Al3Au on amorphous ZrO2 was studied in ML-r2SCAN (remark: a learned potential made the glass), where its work of separation W_sep without relaxation equals 2.16 J/m².
Within ML-r2SCAN, NbPb on amorphous Al2O3 (remark: a learned potential made the glass) is found to have a work of separation W_sep without relaxation of 0.27 J/m².
a film of W3Sc on amorphous SiO2 was studied in ML-r2SCAN (remark: a learned potential made the glass), where its work of separation W_sep without relaxation equals 2.86 J/m².
Within ML-r2SCAN, a film of Bi3Pd on amorphous ZrO2, with 2 O/nm² at the interface (remark: a learned potential made the glass) is found to have a work of separation W_sep without relaxation of 1.30 J/m².
a film of Bi3Re on amorphous HfO2 was studied in ML-r2SCAN (remark: a learned potential made the glass), where its work of separation W_sep without relaxation equals 0.17 J/m².
Within ML-r2SCAN, a film of Au3Sc on amorphous ZrO2 (remark: a learned potential made the glass) is found to have a work of separation W_sep without relaxation of 2.24 J/m².
Within ML-r2SCAN, a film of crystalline W3YC4 on amorphous HfO2 (remark: a learned potential made the glass) is found to have a work of separation W_sep without relaxation of 2.24 J/m².
Within ML-r2SCAN, a film of Hf3Pd on amorphous HfO2 (remark: a learned potential made the glass) is found to have a work of separation W_sep without relaxation of 3.70 J/m².
a film of crystalline PdW on amorphous Al2O3 was studied in ML-r2SCAN (remark: a learned potential made the glass), where its work of separation W_sep without relaxation equals 2.04 J/m².
Within ML-r2SCAN, crystalline RuN on amorphous Al2O3 with 2 O/nm² between them (remark: a learned potential made the glass) is found to have a work of separation W_sep without relaxation of 2.07 J/m².
a film of largely disordered Hf3Pt on amorphous SiO2 was studied in ML-r2SCAN (remark: a learned potential made the glass), where its work of separation W_sep without relaxation equals 3.41 J/m².
a film of largely disordered Al3Be on amorphous Al2O3 was studied in ML-r2SCAN (remark: a learned potential made the glass), where its work of separation W_sep without relaxation equals 1.94 J/m².
a film of InMg on amorphous ZrO2 was studied in ML-r2SCAN (remark: a learned potential made the glass), where its work of separation W_sep without relaxation equals 1.73 J/m².
Within ML-r2SCAN, Pb3Bi on amorphous Al2O3 (remark: a learned potential made the glass) is found to have a work of separation W_sep without relaxation of 0.25 J/m².
a film of WY on amorphous ZrO2 was studied in ML-r2SCAN (remark: a learned potential made the glass), where its work of separation W_sep without relaxation equals 3.97 J/m².
a film of Sn3Ni on amorphous SiO2 was studied in ML-r2SCAN (remark: a learned potential made the glass), where its work of separation W_sep without relaxation equals 0.04 J/m².